Estimates for ideal, clean interfaces

{"formula": "film of Ge2As2Te5(0001) on PtS2(0001)", "xc": "ML-r2SCAN+rVV10", "interface separation energy [J/m^2]": 0.3}